Estimates, from a fitted model

# ML-estimated energy gap [eV]; ML-estimated static dielectric constant; ML-estimated volume per atom [Å^3]; ML-estimated θ_D [K]
LaS₃Lu (Cmcm): 2.22, 19.8, 23, 270
La₀.₉Gd₀.₁H₂.₉ (Fm-3m): 1.95, 23.4, 11.4, 380
RbCe2CuSe4: 1.55, 12.5, 28, 190
TmZrO3: 2.27, 17.6, 12.7, 440
TmAg1.53Cu1.47Te3: 0.47, 16.7, 25, 180
SrO₀.₉S₀.₁: 4.53, 13.7, 18.4, 390
TlRbS₂: 2.23, 10.1, 29, 160
TaN₀.₈Cl₀.₂O₀.₈₉: 1.86, 26.4, 12.9, 350
Ir₁.₉₆V₀.₀₄F₆: 2.20, 5.6, 12.2, 240
SnNiK₂Se₄: 1.06, 10.5, 28, 170
Cd4GeS5.1O0.9Co0.005: 2.51, 9.7, 23, 230
La₃Mo₃.₉Sc₀.₁O₁₆F: 3.72, 13.0, 14.6, 340
Zn3AsN0.96C0.04: 0.92, 24.2, 14.9, 330
O₂NCl₀.₈₅Br₀.₁₅: 3.35, 4.22, 17.1, 180
Ca₂.₉₅Mg₀.₀₅GeO: 0.80, 27.4, 21, 430
Zn₀.₉₆Cd₀.₀₄S (P6₃mc): 3.56, 8.3, 20, 340
Ca₂Cs₃H₇: 4.68, 10.8, 22, 230
WCs₂Se₄: 2.05, 7.9, 37, 110
Hg₃SbSe₄Br: 2.02, 27.9, 28, 130
Sn₃K₄Se₁₄: 1.89, 10.7, 30, 160
GeO: 1.97, 14.2, 15.0, 380
FeI₃: 2.65, 6.6, 36, 120
La0.79In0.21As: 0.34, 27.0, 27, 260
Al₂Na₇AsSe₈: 2.33, 9.6, 25, 210